formula  space group  system  theory  remark  result
BeAg2SiO4  I-4  O-site F, growth conditions giving the lowest defect formation energy  ML-r2SCAN with HSE06 band edges  further charges may be stable  formation energy with Fermi level in mid gap 1.25 eV
Sn3GeO5  P2_1  Al interstitial  an ML model of the study of a defect (r2SCAN, against HSE06's band edges)  further charges may be stable  defect's formation energy in mid-gap, under the growth that favours it 3.64 eV
AgGaTeSe  Cc  Sb on Te's site  ML-r2SCAN+rVV10 with HSE06 band edges  further charges may be stable  transition level above valence band (0/-1) 0.42 eV
non-crystalline La78H22 (1.848 g/cc)  -  -  ML-r2SCAN+rVV10  a learned potential made the glass  formation energy -0.21 eV/atom